Surrogate-model predictions for real and hypothetical materials (not calculations)

Calculations on the La0.5Bi0.5Ga0.5Y0.5O3–Pb0.5Ba0.5SnO3 heterointerface (substrate: KSbO3(001)) with an ML model of a dielectric-dependent hybrid+SOC (remark: this method failed a lab check) yield an electron barrier from the first layer into the second of -1.6 eV.

Calculations on the Pb0.5Sr0.5SnO3–Ba0.5Sr0.5Hf0.75Ti0.25O3 heterointerface (substrate: LaInO3(001)) with an ML model of a dielectric-dependent hybrid+SOC (remark: this method failed a lab check) yield an electron barrier from the first layer into the second of 0.8 eV.